ML-r2SCAN meta-GGA gives an ErAu contact on silicon(100), with segregated Ge an interfacial energy of 0.44 J m-2.

ML-r2SCAN meta-GGA predicts that tetragonal ScYZn2 (P4/mmm) has a ħω_p of 4.08 eV.